# Neural-network predictions for real and hypothetical materials

Compound	Symmetry	Theory	Vibrational Helmholtz free energy at 100 K [meV/atom]
Sr5Yb5Ni3Sb3	P63/mcm	ML-r²SCAN+rVV10	8.6